Machine-learning estimates, not calculations

{"compound": "P63/mmc WSe2(0001) on F-43m BeS(111)B", "method": "ML-r2SCAN+rVV10", "work of separation [J/m²]": 0.51}